Surrogate-model predictions

With surrogate r²SCAN+rVV10, we obtain for a film of PtCoO₂ (011̄2) (R3̄m) on Sn (100) (I4₁/amd) a work of separation of 1.64 J/m².